Estimated by a model fitted to DFT

surrogate r²SCAN+rVV10 run on film of barium fluoride (111) (Fm-3m) on SrGa2Te4 (110) (Cccm) finished: work per unit area to separate the interface into two free surfaces = 0.4 J/m^2
surrogate r²SCAN+rVV10 run on film of niobium arsenide (101) (I41md) on cesium fluoride (100) (Fm-3m) (remark: this method failed a lab check: work of separation) finished: work per unit area to separate the interface into two free surfaces = 0.31 J/m^2
surrogate r²SCAN+rVV10 run on film of IrGe4 (10-11) (P3121) on lutetium phosphate (110) (I41/amd) (remark: this method failed a lab check: work of separation) finished: work per unit area to separate the interface into two free surfaces = 0.45 J/m^2
surrogate r²SCAN+rVV10 run on film of Ta2Ni (110) (I4/mcm) on molybdenum dioxide (101) (P42/mnm) finished: work per unit area to separate the interface into two free surfaces = 4.32 J/m^2